# Learned estimates of DFT results for materials that may not exist

According to ML-r²SCAN+rVV10, amorphous Si-P-Ca-Mg-O (cation ratio Si:P:Ca:Mg = 50:19:16:15) (remark: a learned potential made the glass) has an elastic modulus (E) of 66 GPa.
According to ML-DFT (r2SCAN), Ta10Mn6B [P-31m] has a plasma frequency of 2.01 eV.
According to ML-DFT (r2SCAN), Pd$_3$Cd/Al$_2$O$_3$ (remark: a learned potential made the glass) has an unrelaxed W$_{sep}$ of 0.96 J/m^2.
According to ML-DFT (r2SCAN), the (10-10) surface of Ni3InSn4Sb [P3m1] has a γ$_{surf}$ of 0.74 J/m^2.
At the ML-hybrid DFT (HSE06) level, TlPd$_2$VF$_8$ [P$\bar{1}$, triclinic] shows a predicted VBM–CBM gap of 2.40 eV.
At the ML-r²SCAN and r²SCAN+rVV10 level, BaGdCuSeS$_2$ [Cmcm, orthorhombic] shows an electronic dielectric constant of 6.26.
According to ML-DFT (r2SCAN), Sr2Sn3O8 [P63mc] has an electronic dielectric constant of 3.40.
At the ML-DFT (r2SCAN) level, the (01$\bar{1}$1) surface plane of RuOs$_2$O$_2$ [P$\bar{3}$m1, trigonal] shows a γ$_{surf}$ of 1.68 J/m^2.
According to ML-DFT (r2SCAN), the (123) surface plane of BiIn$_2$Te$_3$ [Immm, orthorhombic] has a workfunction of 4.39 eV.
At the ML-DFT (PBEsol) level, the (113) surface plane of TiTaReC [P4/nmm, tetragonal] shows a γ$_{surf}$ of 3.20 J/m^2.
At the ML-r²SCAN+rVV10 with HSE06 band edges level, the Tl$_{\mathrm{i}}$ defect in KTl$_3$Se$_2$ [C2/m, monoclinic] (remark: further charges may be stable) shows a (1+/0) defect level above the top of the valence band of 0.94 eV.
According to ML-DFT (r2SCAN), amorphous Co-B (9 at.% B, balance Co) (remark: a learned potential made the glass) has a formation energy E$_f$ of 0.09 eV/atom.
According to ML-hybrid DFT (HSE06), KBa$_2$YP$_2$O$_9$ [P2$_1$/c, monoclinic] has a predicted VBM–CBM gap of 6.79 eV.
According to ML-hybrid DFT (HSE06), CsHS$_4$ [P1, triclinic] has a predicted VBM–CBM gap of 2.92 eV.
At the ML-HSE06 + SOC level, the Al$_{0.5625}$Ga$_{0.4375}$As$_{0.75}$P$_{0.25}$–GaAs heterointerface grown on Al$_{0.4375}$Ga$_{0.5625}$As(001) (remark: this method failed a lab check) shows a valence band discontinuity ΔE$_v$ (positive if higher in Al$_{0.5625}$Ga$_{0.4375}$As$_{0.75}$P$_{0.25}$) of -0.41 eV.
At the ML-HSE06 + SOC level, the InAs$_{1-x}$P$_x$ (x = 0.25)–InAs$_{1-x}$Sb$_x$ (x = 0.625) heterointerface grown on InP(001) (remark: this method failed a lab check) shows a conduction band discontinuity ΔE$_c$ (positive if higher in InAs$_{0.375}$Sb$_{0.625}$) of 0.26 eV.